Calculated results with some random noise added

Compound; Space group; System; Method; Remark; Result
germanium; -; C on Ge's site next to a vacancy of Ge; approximate HSE06; -; binding energy of the neutral pair 0.28 eV
baddeleyite-type HfO2; -; substitutional Ti on the Hf site and a single Y atom replacing Hf on neighbouring sites; approximate HSE06; -; binding energy for all-neutral constituents -0.26 eV
m-ZrO2; -; 1NN complex of substitutional Al on the Zr site with Al occupying one Zr site; approximate HSE06; "the host may rearrange around Al_Zr–Al_Zr(+1); a lower state of Al_Zr–Al_Zr(+1) may be missing; the host may rearrange around Al_Zr(+1)"; binding energy (positive if they attract) (Al_Zr(0) + Al_Zr(+1) → Al_Zr–Al_Zr(+1)) 2.67 eV
Hf0.5Zr0.5O2 in hafnia's polar orthorhombic form, with Hf and Zr in alternate (001) planes; -; Al on Hf's site next to Sr on Hf's site; approximate HSE06; the host may rearrange around Al_Hf–Sr_Hf(0); binding energy of the complex formed via Al_Hf(0) + Sr_Hf(0) → Al_Hf–Sr_Hf(0) 1.17 eV
hexagonal La2O3; -; complex of one N atom in place of a host O atom and substitutional Si on the La site at nearest-neighbour separation; approximate HSE06; the host may rearrange around N_O(+2); pair binding energy at total charge +3 0.45 eV
corundum (Al2O3); -; Ca replacing an Al atom paired with substitutional F on the O sublattice; approximate HSE06; -; binding energy (positive if they attract) (Ca_Al(-1) + F_O(+1) → Ca_Al–F_O(0)) 0.74 eV
β-Si3N4; -; nearest-neighbor pair of a missing Si atom and a C atom occupying a Si site; approximate HSE06; "C_Si–v_Si(+2) can rearrange into a lower defect; the host may rearrange around C_Si–v_Si(+2); C_Si–v_Si can rearrange into a lower defect; v_Si can rearrange into a lower defect"; complex binding energy, C_Si(+1) + v_Si(0) + h⁺ → C_Si–v_Si(+2) 2.8 eV
wurtzite GaN; -; nearest-neighbor pair of a F interstitial and interstitial F; approximate HSE06; "the host may rearrange around F_i–F_i(0); F_i can rearrange into a lower defect"; binding energy, neutral complex from neutral partners 2.14 eV
c-BAs; -; As on B's site next to Si on B's site; approximate HSE06; -; binding energy for E_F pinned at the valence band's top -0.91 eV
beta-Ga2O3; C2/m; Fe_Ga-S_O complex; approximate HSE06; "Fe_Ga–S_O(+6) may not be converged; the host may rearrange around Fe_Ga–S_O(+6); S_O(+4) may not be converged; the host may rearrange around S_O(+4)"; binding energy (Fermi level at the host's own trapped hole's level) 0.43 eV
zinc-blende GaSb; F-43m; vacant Ga site beside a Be atom occupying a Ga site; approximate HSE06; Be_Ga–v_Ga(-1) may not be converged; charge-conserving binding energy for Be_Ga(-1) + v_Ga(-1) + h⁺ → Be_Ga–v_Ga(-1) -0.05 eV
zinc-blende GaAs; -; complex of selenium replacing an arsenic atom and tin substituting for gallium; approximate HSE06; -; complex binding energy, Se_As(+1) + Sn_Ga(+1) + 2 e⁻ → Se_As–Sn_Ga(0) 0.23 eV